* La dissolved in Mo at 650 K: ML-r2SCAN grain boundary segregation free energy -2.15 eV
* ordered InAs0.5P0.5 (space group R3m), Y replacing In, in the growth that favours it most: ML-r2SCAN+rVV10 with HSE06 band edges (remark: further charges may be stable) formation energy ΔEf with the Fermi level at the center of the bandgap 1.75 eV